At the ML-r²SCAN+U level, CaGe2O4 [Cm] shows a formation energy of -2.18 eV/atom.

According to ML-r²SCAN+rVV10 with HSE06 band edges, Fm-3m LiF(100) on R-3m B6As(01-12) has a valence offset (film less substrate) of -3.83 eV.

According to ML-r²SCAN+rVV10, amorphous Al35Sr28Hf21Ti16 oxynitride with 35% N (remark: a learned potential made the glass) has a density of 5.12 g/cm³.

According to ML-r2SCAN, S in Ta at 800 K has a free energy of segregation to grain boundaries of -2.30 eV.